WN2 (tungsten dinitride) (#194), boron at the nitrogen position
functional: ML-HSE06
remark: further charges may be stable
(+/0) CTL below the CBM: 1.33 eV

Ti3V2Ga3 (Immm)
functional: ML-r²SCAN
formation energy per atom including spin-orbit coupling: -0.38 eV atom⁻¹

Y3Al5O12 (YAG) (#230)
functional: ML-r²SCAN
me* (DOS): 1.04 m0

Fm-3m K2O(111) on I-42d CuInSe2(110)
functional: ML-r²SCAN+rVV10
interfacial dipole: -2.60 eV

PtGa2 (#139)
functional: ML-r²SCAN
L* (CIELAB colour): 83.5

K2RaCdF6 (#225)
functional: ML-r²SCAN
estimated Eg^dir (with SOC): 5.24 eV

PdRhAs (#129)
functional: ML-r²SCAN
ε2^inter(0.5 eV): 16.0

BeLaAgS3 (#62)
functional: ML-r²SCAN + SOC
band gap Eg including spin-orbit coupling (r2SCAN): 1.94 eV

Cs3AsSe3 (P213)
functional: ML-r²SCAN+rVV10 shifted to the HSE06 gap
estimated onset–gap separation (E_onset − E_gap): 0.029 eV

LaSbGa (#14)
functional: ML-r²SCAN
net spin moment: 0.000 μB per atom

Ce2Mn2SbAsO12 (#36)
functional: ML-HSE06
energy by which FM order is favored over the best competing order: -9 meV per magnetic atom

Zr2Ti3In (#123)
functional: ML-r²SCAN
lowest plasmon frequency: 15.2 eV

SrPdAgSb2 (#119)
functional: ML-r²SCAN
ρλ along the worst axis: 25.2 ×10⁻¹⁶ Ω m²

MgCrRhO4 (#74)
functional: ML-r²SCAN+U
energy by which FM order is favored over the best competing order: -8 meV per magnetic atom

CsHf2N3 (#160), at 300 K
functional: ML-r²SCAN
heat-capacity-weighted anharmonic linewidth-to-frequency ratio in percent: 1.32

SrCa2Sn3Ge6O18 (#4)
functional: ML-r²SCAN+U
Debye temperature ΘD based on the mean phonon frequency ⟨ω⟩: 682 K